Machine-learning estimates, not calculations

4H-SiC, Mg on C moving with a neighbouring V_C, q = -2; ML-estimated r2SCAN; migration barrier 4.44 eV
HfO2 [P21/c], interstitial iron diffusion, monoclinic, charge 0; ML-estimated r2SCAN; migration barrier 2.33 eV